These calculated values have been blurred a little, so none is exact

approximate HSE06 run on monoclinic hafnia (P2₁/c), complex formed by a substitutional tantalum impurity at the hafnium site and the nitrogen interstitial (Ta(Hf)–Nᵢ) (remark: Ta_Hf–N_i can rearrange into a lower defect; N_i(-3) can rearrange into a lower defect; the host may rearrange around N_i(-3); N_i can rearrange into a lower defect) finished: Eb (energy released on pairing) for Ta(Hf)⁰ + Nᵢ⁻³ → (Ta(Hf)–Nᵢ)⁻³ = 0.61 eV
approximate HSE06 run on h-BN (P63/mmc), B on N's site next to C on N's site (remark: B_N–C_N(-3) may not be converged) finished: Eb (energy released on pairing) for Fermi energy at the conduction band edge = -1.69 eV
approximate HSE06 run on baddeleyite (zirconium dioxide), complex formed by a substitutional silicon impurity at the zirconium site and a substitutional tantalum impurity at the zirconium site (Si(Zr)–Ta(Zr)) finished: Eb (energy released on pairing) for Fermi level at the host's own trapped hole's level = 0.13 eV
approximate HSE06 run on diamond (carbon), complex formed by substitutional arsenic and substitutional boron (As(C)–B(C)) finished: Eb (energy released on pairing) for As(C)⁺¹ + B(C)⁻¹ → (As(C)–B(C))⁰ = 1.35 eV